Read every value below as a machine-learned estimate of what the stated method would give, not as a calculation or measurement. Some random noise has been added.

The ML-estimated r2SCAN meta-GGA result for the energy of segregation (dopant at the optimal interface site minus dopant in the semiconductor) of an interstitial Sc atom in the interfacial region of CoSi (FeSi type)/Ge (100) (remark: an idealized interface) is -2.8 eV.
The value we adopt for the ML-estimated HSE06 hybrid DFT association energy (positive means attraction) for neutral pair from neutral constituents of Nb on Si's site next to interstitial Pt in zinc-blende SiGe (F-43m, an ordered alloy) is 2.16 eV.
Estimated interfacial work of separation (both surfaces relaxed, impurity retained by the one that binds it more strongly) for Ca (001) bonded to aluminium diboride-type ScB2 (10-11) with O at a dose of 2.4e14 cm^-2 in between (remark: this method has passed no lab check, and failed one on pairs that react) (ML-estimated r²SCAN+rVV10): 1.6 J m-2.
Here the binding energy (positive if they attract) (between neutral defects) for a complex of a sodium interstitial defect and a substitutional bismuth impurity at the nitrogen site (Na_i–Bi_N) in AlN is given by ML-estimated HSE06 hybrid DFT as 0.1 eV.
Evaluating the interfacial segregation energy for the P-on-Si substitution at the interface that Si (111) forms with Mo3Ga (remark: an idealized interface) with ML-estimated r2SCAN meta-GGA gives -1.2 eV.
For a system consisting of one Li atom in an interstitial position added to the dopant-decorated vacancy Al3V in diamond-cubic Ge (remark: all defects neutral), the ML-estimated HSE06 hybrid DFT interstitial-to-cluster binding energy is about 1.02 eV.
The table lists the ML-estimated HSE06 hybrid DFT pair binding energy (neutral pair from neutral constituents, energy cost of separating the pair) for a complex of a substitutional Re impurity at the Ge site and a substitutional B impurity at the Ge site in zinc-blende SiGe (No. 216, ordered alloy phase) as 0.0 eV.
The ML-estimated HSE06 hybrid DFT Eb (neutral pair from neutral constituents, > 0 is attractive) for Pd_{i}–Mg_{B} in hexagonal BN is about 4.9 eV.
ML-estimated HSE06 hybrid DFT binding energy Eb (neutral defects, energy released on pairing) for a Na substitutional on Hf paired with an Ag substitutional on Hf (Na_Hf–Ag_Hf) in monoclinic HfO2: -0.1 eV.
If ML-estimated r²SCAN+rVV10 is used for the interface between RuAl (110) and α-MoB-type WB (112) containing 7.8 atoms/nm² of F (remark: this method has passed no lab check, and failed one on pairs that react), the resulting relaxed separation work (lower of the values for leaving the impurity on the film or on the substrate) is 1.0 J m-2.
Property: binding energy of the complex (neutral defects, positive means attraction); system: Ti_i–Co_i in antiferrodistortive TiSrO3; ML-estimated HSE06 hybrid DFT value: 0.86 eV.
